Estimated by a model fitted to DFT

According to surrogate r2SCAN+rVV10, P-3m1 MgO2H2(0001) on P63mc AlN(0001)B has a work of separation (WoS) of 1.59 J/m².